Estimates for ideal, clean interfaces

P63/mmc Co(10-10) on Fm-3m ThN(100) / ML-estimated r2SCAN+rVV10 / work of interfacial separation 2.95 J/m²
PdCoO2(01-12) [R-3m]/Ru(0001) [P6_3/mmc] interface / ML-estimated r2SCAN+rVV10 / work of interfacial separation 3.05 J/m²
Ta2N(11-2-1) [P-31m]/KNdTe2(10-11) [R-3m] interface / ML-estimated r2SCAN+rVV10 (remark: this method failed a lab check: work of separation) / work of interfacial separation 1.07 J/m²
CaCl2(010) [Pnnm]/InN(11-20) [P6_3mc] interface / ML-estimated r2SCAN+rVV10 / work of interfacial separation 0.83 J/m²
NiSi(111) [Pnma]/SnSb2Te4(0001) [R-3m] interface / ML-estimated r2SCAN+rVV10 (remark: this method failed a lab check: work of separation) / work of interfacial separation 1.17 J/m²
BaMoO4(101) [I4_1/a]/CaCl2(010) [Pnnm] interface / ML-estimated r2SCAN+rVV10 / work of interfacial separation 0.28 J/m²
ScSb(100) [Fm-3m]/BN(100) [F-43m] interface / ML-estimated r2SCAN+rVV10 (remark: this method failed a lab check: work of separation) / work of interfacial separation 1.2 J/m²
P4/mmm NbRu(110) on Fm-3m LuS(100) / ML-estimated r2SCAN+rVV10 / work of interfacial separation 2.44 J/m²
YSi(001) [Cmcm]/AgCuS(100) [Cmcm] interface / ML-estimated r2SCAN+rVV10 (remark: this method failed a lab check: work of separation) / work of interfacial separation 2.02 J/m²
Ru(0001) on HfGeO4(112) (scheelite structure) / ML-estimated r2SCAN+rVV10 (remark: this method failed a lab check: a work of adhesion's change between two substrates) / work of separation (WoS) 2.12 J/m²
Fe(110) [Im-3m]/AlB2(10-11) [P6/mmm] interface / ML-estimated r2SCAN+rVV10 / work of interfacial separation 4.54 J/m²
P-4m2 Si3Ge(210) [diamond structure (310)] on R-3m KLaS2(10-14) / ML-estimated r2SCAN+rVV10 / work of interfacial separation 0.69 J/m²
HfO2(101) [P4_2/nmc]/MnTe(0001) [P6_3/mmc] interface / ML-estimated r2SCAN+rVV10 / work of interfacial separation 0.36 J/m²
Ag(111) on top of IrO2(101) (rutile type) / ML-estimated r2SCAN+rVV10 (remark: this method has passed no lab check, and failed one on pairs that react) / work of separation (WoS) 1.48 J/m²
In(101) [I4/mmm]/PbSe(100) [Fm-3m] interface / ML-estimated r2SCAN+rVV10 (remark: this method failed a lab check: work of separation) / work of interfacial separation 0.61 J/m²
I4/mmm Ba2PbO4(110) on I4/mmm Ca4P2O(001) / ML-estimated r2SCAN+rVV10 / work of interfacial separation 1.19 J/m²
AgMg(110) on top of KBr(110) (rock salt type) / ML-estimated r2SCAN+rVV10 (remark: this method failed a lab check: a work of adhesion's change between two substrates) / work of separation (WoS) 0.33 J/m²
NiS(11-20) [R3m]/Ti3AlC(100) [Pm-3m] interface / ML-estimated r2SCAN+rVV10 / work of interfacial separation 3.14 J/m²
Fm-3m Ag(111) on P63/mmc Na3P(10-10) / ML-estimated r2SCAN+rVV10 (remark: this method failed a lab check: work of separation) / work of interfacial separation 0.64 J/m²
R-3m Ti5Al2C3(0001) on P-31c Ti3O(0001) / ML-estimated r2SCAN+rVV10 / work of interfacial separation 4.41 J/m²
SrMg2As2(10-11) [P-3m1]/AgCuS(100) [Cmcm] interface / ML-estimated r2SCAN+rVV10 / work of interfacial separation 0.71 J/m²
ZrSi2(021) [Cmcm]/RbHoS2(10-14) [R-3m] interface / ML-estimated r2SCAN+rVV10 (remark: this method failed a lab check: work of separation) / work of interfacial separation 0.65 J/m²
ZnO(10-10) [P6_3mc]/OsAs2(010) [Pnnm] interface / ML-estimated r2SCAN+rVV10 / work of interfacial separation 1.27 J/m²
Fm-3m Ir(100) on P4/nmm InBi(001) / ML-estimated r2SCAN+rVV10 / work of interfacial separation 2.98 J/m²